Surrogate-model predictions

At the surrogate r2SCAN+rVV10 level, P213 RuSi(100) on P63/mmc BaNiO3(11-20) shows a work of separation (WoS) of 1.84 J/m².

At the surrogate r2SCAN+rVV10 level, cubic Pt(111) with a cubic PaIr3(100) overlayer shows a work of separation (WoS) of 4.77 J/m².

At the surrogate r2SCAN+rVV10 level, monoclinic BaBiO3(111) with a monoclinic MoTe2(001) overlayer (remark: this method failed a lab check: work of separation) shows a work of separation (WoS) of 0.5 J/m².

At the surrogate r2SCAN+rVV10 level, Cmcm YGe(001) on P63/mmc MoSe2(0001) (remark: this method failed a lab check: work of separation) shows a work of separation (WoS) of 0.7 J/m².